Approximate values from a learned model for possibly hypothetical materials:

[ML-HSE06 + SOC] Ga0.375In0.625Sb/GaSb grown on Zn0.75Cd0.25Te(001) (remark: this method failed a lab check): barrier height for electrons going from In0.625Ga0.375Sb to GaSb = 0.17 eV
[ML-r²SCAN] Sc12CoPd2Rh2Au (F-43m): shear modulus G = 31.3 GPa
[ML-HSE06] RhV2S4 (C2/m): predicted energy gap = 0.07 eV
[ML-r2SCAN+rVV10] Sr3SiPdO3 (Pm-3m), (111) surface: surface formation energy = 0.93 J m⁻²
[ML-HSE06 + SOC] GaN/Al0.6875In0.3125N grown on In0.375Al0.5Ga0.125N(10−10) (remark: this method failed a lab check): barrier height for electrons going from GaN to In0.3125Al0.6875N = -0.04 eV
[ML-r²SCAN] Ba3Y2F12 (P4/mbm), at 300 K: lattice thermal conductivity κ_l in the absence of isotopic disorder = 1.45 W/mK
[ML-r2SCAN+rVV10] Ag2GeSiSe4 (Pmn21): predicted energy gap = 1.30 eV
[ML-r²SCAN] amorphous Si64Na36 oxide (remark: a learned potential made the glass): static dielectric constant = 5.45
[ML-r²SCAN] GaNi15Pt3W (Pm): enthalpy of formation = -0.08 eV per atom
[ML-r2SCAN+rVV10] (130)-oriented FrBiO2 surface (C2/c), from the bulk band edges: ionisation energy = 4.01 eV
[ML-r²SCAN] Cu(Cd) alloy at 450 K: ΔG_seg (bulk → GB) = -0.52 eV
[ML-r²SCAN] N-terminated diamond(001) contacted by CaSi: interfacial energy per unit area (γ_int) = 1.94 J m⁻²
[ML-r²SCAN] (110)-oriented Sc4AuIn3 surface (P4/mmm): workfunction = 3.80 eV
[ML-r2SCAN+rVV10] bilayer SbFeS4 (remark: this method failed a lab check): energy per unit area required to separate the layers = 0.301 J m⁻²
[ML-r2SCAN with HSE06's shift] amorphous Mg21Sb9Te70 (remark: a learned potential made the glass; this method failed a lab check): predicted Tauc optical gap = 0.96 eV
[ML-r²SCAN] AgSi3W2Te12 (P3m1): shear modulus G = 13.5 GPa
[ML-r2SCAN+rVV10] Ra2(NO2)4·7H2O (C2/c): conduction-band effective mass = 15.9 m_e
[ML-r2SCAN+rVV10 with HSE06 band edges] MnO (Pca2_1), O interstitial (O_{i}), in the growth that favours it most (remark: further charges may be stable): E_form (E_F at midgap) = 1.49 eV
[ML-r²SCAN] Ca5Ga2Si (I4/mcm): enthalpy of formation = -0.44 eV per atom
[an ML model of a dielectric-dependent hybrid + SOC] β-Al1.25In0.5Ga0.25O3/β-Al0.75In0.25GaO3 on β-Ga2O3(010) (remark: this method failed a lab check): barrier height for holes going from β-Al1.25In0.5Ga0.25O3 to β-Al0.75In0.25GaO3 = -0.16 eV
[ML-r2SCAN+rVV10] amorphous (SnO2)0.57(ZrO2)0.29(SiO2)0.14 (remark: a learned potential made the glass): formation energy per atom (E_form) = -2.44 eV per atom
[ML-r²SCAN] (111)-oriented SrCu3In3 surface (Pmmn): workfunction = 3.57 eV
[ML-r²SCAN] (110)-oriented MnCu6Pd5 surface (Cmmm): r2SCAN-calculated adsorption energy E_ads for NH3 = -0.86 eV
[ML-r2SCAN+rVV10] (01-12)-oriented CrTe3 surface (P-3m1): surface formation energy = 0.39 J m⁻²
[ML-r²SCAN] (101)-oriented Cr2MnNi9 surface (P4/mmm): surface formation energy = 2.57 J m⁻²
[ML-r²SCAN] Cu(Re) alloy at 550 K: ΔG_seg (bulk → GB) = -0.26 eV
[ML-r2SCAN+rVV10] Cu2O(111)/PaN(100) (remark: this method failed a lab check): work per unit area to separate the interface into two free surfaces = 3.03 J m⁻²
[ML-HSE06] C25H31O2Rh (P1): predicted energy gap = 3.45 eV
[ML-r²SCAN] amorphous SiO2–HfO2 dielectric stack incorporating a layer of Sm–Eu–O with cation fractions of 75% Sm and 25% Eu (remark: a learned potential made the glass; this method failed a lab check; the HfO2 is largely crystalline): threshold voltage shift = -0.481 V
[ML-r2SCAN with HSE06 band edges] PuSeO4 (C2), Se vacancy, in the growth that favours it most (remark: further charges may be stable): E_form (E_F at midgap) = 3.64 eV
[ML-r2SCAN+rVV10 with HSE06 band edges] polar orthorhombic ZrO2(110)/NbO2(100) junction: barrier height for holes going from ZrO2 to NbO2 = -3.13 eV
[ML-r2SCAN+rVV10] (110)-oriented Cd7TlP16 surface (P1): surface formation energy = 0.65 J m⁻²